Estimated by a model fitted to DFT

crystal & theory & remark & interfacial work of separation [J/m^2] \\
\hline
CoAl(110) on LaScO3(100) (orthorhombic perovskite structure) & estimated r2SCAN+rVV10 & this method failed a lab check: a work of adhesion's change between two substrates & 1.45 \\
CaPtO$_{3}$(011)/CuBr(100) interface & estimated r2SCAN+rVV10 & - & 0.95 \\
Ti$_{3}$AlC(111)/Sn(101) interface & estimated r2SCAN+rVV10 & - & 2.71 \\
ZrSi(010)/Ag$_{2}$ZnSnS$_{4}$(103) interface & estimated r2SCAN+rVV10 & this method failed a lab check: work of separation & 1.49 \\
Pm-3m ScPt3(110) on I4/mmm La2BiO2(103) & estimated r2SCAN+rVV10 & - & 2.23 \\
SrHg(110)/TlF(001) interface & estimated r2SCAN+rVV10 & this method failed a lab check: work of separation & 1.21 \\
AgBr(111)/AlNbO$_{4}$(001) interface & estimated r2SCAN+rVV10 & - & 0.34 \\
InBi(001)/PdGe(101) interface & estimated r2SCAN+rVV10 & - & 1.03 \\
P6/mmm NbB2(0001) on R-3c Zr3O(11-23) & estimated r2SCAN+rVV10 & - & 5.53 \\
NbGe$_{2}$(0001)/Os(0001) interface & estimated r2SCAN+rVV10 & - & 4.36 \\
Hf$_{5}$Ge$_{3}$(0001)/CuInO$_{2}$(01-12) interface & estimated r2SCAN+rVV10 & this method failed a lab check: work of separation & 2.75 \\
InSe(0001) (P-6m2)/Ba$_{2}$PbO$_{4}$(112) interface & estimated r2SCAN+rVV10 & - & 0.26 \\